Output of a DFT surrogate for known or invented materials (not calculations)

ML-r²SCAN gives PbSbO2Br (Cmcm) an ε_inf of 5.43.
ML-GGA-PBEsol gives Hf2Ta2C2SP (P-6m2) a heat of formation of -1.09 eV/atom.
ML-r²SCAN+rVV10 gives Ba2YGaTe5 (P-1) an effective mass of electrons of 0.41 m_0.
ML-r²SCAN+rVV10 predicts that NH4AlF4 (P4_2/mbc) has a G-modulus of 36.8 GPa.